Estimates for ideal, clean interfaces

estimated r2SCAN+rVV10 gives lanthanum monotelluride (100) on top of TbNiSb(100) (remark: this method failed a lab check: work of separation) a separation work of 1.64 J/m^2. estimated r2SCAN+rVV10 predicts that ruthenium(10$\bar{1}$0) on top of sodium iodide (110) (remark: this method failed a lab check: work of separation) has a separation work of 0.99 J/m^2. estimated r2SCAN+rVV10 gives P63mc MoN(10-11) on Pnnm Pd2B(101) a separation work of 2.56 J/m^2. estimated r2SCAN+rVV10 gives Ir$_{2}$Si(001) on top of gold(III) oxide (010) (remark: this method failed a lab check: work of separation) a separation work of 3.17 J/m^2. estimated r2SCAN+rVV10 predicts that Pm-3n Nb3Sn(110) on P63/mmc Pt2B(0001) has a separation work of 4.63 J/m^2. estimated r2SCAN+rVV10 predicts that ruthenium(10$\bar{1}$1) on top of iridium(100) has a separation work of 5.93 J/m^2. estimated r2SCAN+rVV10 gives calcium metaborate (001) on top of SrBi$_{2}$O$_{4}$(100) a separation work of 0.31 J/m^2. estimated r2SCAN+rVV10 gives the antimony(0001)–zinc blende-structured silicon carbide (110) interface (remark: this method failed its lab check) an ideal work of separation (W$_{sep}$) of 1.18 J/m^2. estimated r2SCAN+rVV10 gives Fm-3m NaF(100) on Pnma YCuS2(100) a separation work of 0.46 J/m^2. estimated r2SCAN+rVV10 gives FeNi$_{3}$(110) on top of niobium(110) a separation work of 4.68 J/m^2. estimated r2SCAN+rVV10 gives Pd$_{7}$Se$_{4}$(100) on top of La$_{4}$Ti$_{3}$O$_{12}$(10$\bar{1}$4) (remark: this method failed a lab check: work of separation) a separation work of 1.06 J/m^2. estimated r2SCAN+rVV10 gives Fm-3m Co2MnGa(100) on Fm-3m NaF(100) (remark: this method failed a lab check: work of separation) a separation work of 0.49 J/m^2. estimated r2SCAN+rVV10 gives hafnium nitride (100) on top of LaPb$_{3}$(110) a separation work of 1.33 J/m^2. estimated r2SCAN+rVV10 gives I4/mcm Mo5Si3(100) on Pm-3m MgAg(110) a separation work of 2.68 J/m^2. estimated r2SCAN+rVV10 predicts that KErTe$_{2}$(11$\bar{2}$0) on top of ε-GaSe(0001) has a separation work of 0.25 J/m^2. estimated r2SCAN+rVV10 gives dititanium nitride (110) on top of diyttrium carbide (0001) a separation work of 2.32 J/m^2. estimated r2SCAN+rVV10 gives the bismuth(0001)–WSi-terminated pentatungsten trisilicide (110) interface (remark: this method has passed no lab check, and failed one on pairs that react) an ideal work of separation (W$_{sep}$) of 2.1 J/m^2. estimated r2SCAN+rVV10 predicts that Cmcm HfTe5(010) on I4/mmm Th2N2Te(101) (remark: this method failed a lab check: work of separation) has a separation work of 0.52 J/m^2. estimated r2SCAN+rVV10 gives Ti$_{2}$Se(100) on top of NbIr(100) a separation work of 4.26 J/m^2. estimated r2SCAN+rVV10 gives silver subfluoride (01$\bar{1}$1) on top of gold(110) a separation work of 1.66 J/m^2. estimated r2SCAN+rVV10 gives LaCu$_{2}$(10$\bar{1}$0) on top of dititanium nitride (110) a separation work of 3.8 J/m^2. estimated r2SCAN+rVV10 predicts that barium zirconate (100) on top of LaAsTe(101) has a separation work of 1.11 J/m^2. estimated r2SCAN+rVV10 predicts that PaIr$_{3}$(111) on top of titanium carbide (100) has a separation work of 2.83 J/m^2. estimated r2SCAN+rVV10 gives niobium(111) on top of gallium arsenide (100) (remark: this method failed a lab check: work of separation) a separation work of 3.53 J/m^2.